# Learned estimates of DFT results for possibly hypothetical materials

Ba2CdTeSe2 (space group Pnma) by ML-r²SCAN+rVV10 and PBEsol+U → static dielectric constant 14